At the ML-HSE06 level, the point defect $\mathrm{Y_{Bi}}$ in triclinic Bi$_{4}$V$_{2}$O$_{11}$ (space group P-1) (remark: further charges may be stable) shows a transition level above valence band (+1/0) of 0.56 eV.
According to ML-r2SCAN, cubic VCoRhGa (space group F-43m) has a shear modulus of 82 GPa.
According to ML-r2SCAN+rVV10, glassy 74.2HfO$_{2}$-19.5La$_{2}$O$_{3}$-6.3Ta$_{2}$O$_{5}$ (mol%) (remark: a learned potential made the glass) has a formation energy of -3.71 eV/atom.
At the ML-r2SCAN+rVV10 with HSE06 band edges level, a film of TiSi(110) on MgCO$_{3}$(10-14) (remark: this method failed a lab check) shows an electron barrier of 2.18 eV.
According to ML-r2SCAN, quasi-harmonic to first order, Y5Ir15Ru4Rh6 (space group P6/mmm) has a mean linear thermal expansion at 300 K by r2SCAN of 7.6 10⁻⁶/K.
According to ML-r2SCAN with hybrid band edges, amorphous Ho0.7Ga0.3O1.5 on Ge7Sn (remark: a learned potential made the glass; this method failed a lab check; 4f levels left out) has an electron barrier of 2.55 eV.
According to ML-r2SCAN+rVV10, the (0001) face of trigonal Hg$_{3}$GeO$_{2}$F$_{6}$ (space group P-3m1) (from the bulk band edges) has an ionization energy of 8.36 eV.
According to ML-r2SCAN, orthorhombic MgHg$_{2}$GeAs$_{8}$P$_{2}$ (space group I2$_{1}$2$_{1}$2$_{1}$) has a mean linear thermal expansion at 300 K of 8.2 ppm/K.
According to ML-r2SCAN with hybrid band edges, single-layer MoTe$_{2}$ covered by a-Dy$_{0.6}$Al$_{0.4}$O$_{1.5}$ (remark: a learned potential made the glass; this method failed a lab check; 4f levels left out) has an electron barrier of 2.56 eV.
According to ML-r2SCAN+D3, amorphous Ge33As6Se61 (remark: a learned potential made the glass) has a formation energy of -0.15 eV/atom.
At the ML-r2SCAN+U and HSE06 level, NiCdSbAsF10 (space group P-1) shows a static dielectric constant of 7.8.
At the ML-r2SCAN level, tetragonal MnZr$_{3}$O$_{8}$ (space group P-4m2) shows a shear modulus of 65 GPa.
According to ML-r2SCAN+rVV10, Ga2HfF6 (space group P-3m1) has a hole mass of 0.64 m_e.
According to ML-HSE06, cubic MgS$_{2}$O$_{7}$ (magnesium disulfate) (space group Pa-3) has a predicted band gap of 7.74 eV.
At the ML-r2SCAN+rVV10 level, glassy 72Nb$_{2}$O$_{5}$-9.3La$_{2}$O$_{3}$-13.1SiO$_{2}$-5.6Ta$_{2}$O$_{5}$ (mol%) (remark: a learned potential made the glass) shows a density of 4.54 g/cm³.
At the ML-r2SCAN+rVV10 level, glassy 71SnO$_{2}$-19.7SiO$_{2}$-6.6Bi$_{2}$O$_{3}$-2.7In$_{2}$O$_{3}$ (mol%) (remark: a learned potential made the glass) shows a formation energy of -1.93 eV/atom.
At the ML-r2SCAN level, the neutral point defect $\mathrm{v_{La}}$ in tetragonal La$_{2}$Rh$_{3}$GeSi$_{4}$ (space group P-4m2) (La-rich) shows a formation energy of 4.67 eV.
According to ML-r2SCAN, La4SbSe3 (space group I4/mmm) has a bulk modulus of 68 GPa.
At the ML model of a learned potential level, glassy Mg$_{16}$Ge$_{5}$Te$_{57}$Se$_{22}$ shows a density of 5.00 g/cm³.
According to ML-r2SCAN with hybrid band edges, amorphous Si0.9Mg0.1O1.16N0.5 on monolayer WS2 (remark: a learned potential made the glass; this method failed a lab check) has an electron barrier of 2.27 eV.
According to ML-r2SCAN+rVV10, the La(111)/Ta-terminated Ta$_{2}$B(001) (CuAl2 type) interface (remark: this method failed a lab check) has a work of separation of 2.83 J/m².
According to ML-r2SCAN, rhombohedral HgMnO$_{3}$ (space group R-3c) has a hole mass of 1.77 m_e.
At the ML-r2SCAN with HSE06's shift level, AlHfZnO$_{x}$N$_{y}$ glass (Al:Hf:Zn = 48:33:19, O:N = 94:6) (remark: a learned potential made the glass; this method failed a lab check) shows a predicted Tauc gap of 4.76 eV.
According to ML-r2SCAN, a neutral As vacancy in K2(AsF6)F2 (space group C2/m) (As-rich) has a formation energy of 11.80 eV.
According to ML-r2SCAN, orthorhombic NiPd$_{3}$Ge$_{2}$ (space group Ibam) has a shear modulus of 46.0 GPa.
According to ML-r2SCAN+rVV10, the (11-20) face of rhombohedral ZnInAsTe (space group R3m) has an ionization energy of 5.30 eV.
At the ML-r2SCAN+rVV10 level, orthorhombic BaDy$_{2}$S$_{4}$ (space group Pnma) shows an electron effective mass of 0.50 electron masses.
At the ML-HSE06 level, triclinic Rb$_{2}$Y$_{2}$Pa$_{2}$P$_{8}$O$_{29}$ (space group P-1) shows a predicted band gap of 4.73 eV.
At the ML-r2SCAN level, the (211) face of tetragonal Mg$_{2}$TeSe (space group I4/m) shows an ionization energy of 5.88 eV.
At the ML model of the study of a defect (r2SCAN, against HSE06's band edges) level, the point defect $\mathrm{P_{i}}$ in zinc blende magnesium monosulfide (remark: further charges may be stable) shows a defect's formation energy in mid-gap, under the growth that favours it of 3.36 eV.
According to ML-r2SCAN+rVV10 with HSE06 band edges, Fm-3m CaS(100) on P4/nmm PbClF(001) has a valence offset (film less substrate) of 1.88 eV.
According to ML-r2SCAN+rVV10, KTl2RuBr8 (space group P2/m) (remark: without LO-TO splitting) has a highest zone-center phonon of 227 cm⁻¹.